{"compound": "Mo3Si/GaN (000-1) contact", "method": "ML-r2SCAN with HSE06 band edges", "remark": "this method failed a lab check", "electron barrier height [eV]": 0.58}
{"compound": "MgEr/AlGaN2 (000-1) contact", "method": "ML-r2SCAN with HSE06 band edges", "remark": "this method failed a lab check; 4f levels left out", "electron barrier height [eV]": 1.41}
{"compound": "LaIr5/Si (110) contact, with interfacial Pt", "method": "ML-r2SCAN with HSE06 band edges", "remark": "this method failed a lab check", "electron barrier height [eV]": 0.66}
{"compound": "ScIr/β-Ga2O3 (-201) contact", "method": "ML-r2SCAN with HSE06 band edges", "remark": "this method failed a lab check", "electron barrier height [eV]": -0.26}
{"compound": "CaSi on GaN(000-1)", "method": "ML-r2SCAN with HSE06 band edges", "remark": "this method failed a lab check", "electron barrier height [eV]": 1.20}
{"compound": "TaRh3/Si (100) contact, with interfacial In", "method": "ML-r2SCAN with HSE06 band edges", "remark": "this method failed a lab check", "electron barrier height [eV]": 0.62}
{"compound": "V2AlC/Ge (100) contact", "method": "ML-r2SCAN with HSE06 band edges", "remark": "this method failed a lab check", "electron barrier height [eV]": 0.52}
{"compound": "ScNi2Ga/4H-SiC (0001) contact", "method": "ML-r2SCAN with HSE06 band edges", "remark": "this method failed a lab check", "electron barrier height [eV]": 1.11}